Within ML-HSE06+SOC, In0.9375Al0.0625As0.9375Sb0.0625/In0.125Al0.875Sb on AlSb(001) (remark: this method failed a lab check) is found to have a valence-band offset (In0.9375Al0.0625As0.9375Sb0.0625 minus In0.125Al0.875Sb) of -0.16 eV.

Within ML-HSE06+SOC, the junction between Si1−xGex (x = 0.5625) and Si0.59375Ge0.28125Sn0.125, (110) orientation, at the in-plane lattice constant of ZnSe (remark: this method failed a lab check) is found to have a valence-band offset (Si0.4375Ge0.5625 minus Si0.59375Ge0.28125Sn0.125) of -0.04 eV.